Estimated by a model fitted to DFT

crystal; functional; interface separation energy [J m⁻²]
BiInO3 (100) [Pna2_1] deposited on CuInSe2 (110) [I-42d]; ML-r²SCAN+rVV10; 1